Surrogate-model predictions

I4/mmm Mn2Au(001) on Pm-3m HfRu(111); estimated r²SCAN+rVV10; work of separation: 4 J/m²
V3S (100) on a Tb (0001) substrate; estimated r²SCAN+rVV10; work of separation: 3.3 J/m²
TiH2 (112) on a MoB2 (10-11) substrate; estimated r²SCAN+rVV10; work of separation: 3.3 J/m²
Pd4Se (100) on a Nb3Pt (110) substrate; estimated r²SCAN+rVV10; work of separation: 4.9 J/m²
TaN (10-11) (P-6m2) on a Ti2N (210) substrate; estimated r²SCAN+rVV10; work of separation: 4 J/m²
TaN (11-20) (P-62m) on an YbIn (111) substrate; estimated r²SCAN+rVV10; work of separation: 2.1 J/m²
Sc(0001) on TaN-ended TaN(10−11) (tungsten carbide structure); estimated r²SCAN+rVV10 (remark: this method has passed no lab check, and failed one on pairs that react); work of separation: 4.2 J/m²
I4/mcm Pt3Ge(101) on R-3m HgIn(01-12); estimated r²SCAN+rVV10; work of separation: 2.2 J/m²
SmRh (111) on a TaIr3 (111) substrate; estimated r²SCAN+rVV10; work of separation: 4 J/m²
Pt3Sn (111)–Sc-terminated aluminium diboride-type ScB2 (0001) interface; estimated r²SCAN+rVV10 (remark: this method has passed no lab check, and failed one on pairs that react); work of separation: 4.3 J/m²
Ba3SnO (100) on a Ti (0001) substrate; estimated r²SCAN+rVV10; work of separation: 2 J/m²
P63/mmc PtSb(10-10) on Pnma SrRuO3(010); estimated r²SCAN+rVV10; work of separation: 1.1 J/m²
hexagonal CdS (0001)A on a ThCu2P2 (0001) substrate; estimated r²SCAN+rVV10; work of separation: 0.9 J/m²
P6322 BaAl2O4(0001) on R3m ZrCl2(0001); estimated r²SCAN+rVV10; work of separation: 0.2 J/m²
In (001) on a CdAs2 (100) substrate; estimated r²SCAN+rVV10 (remark: this method failed a lab check: work of separation); work of separation: 1 J/m²
TiAl (101)–Pb-terminated tetragonal perovskite-type PbTiO3 (100) interface; estimated r²SCAN+rVV10 (remark: this method failed a lab check: a work of adhesion's change between two substrates); work of separation: 1.1 J/m²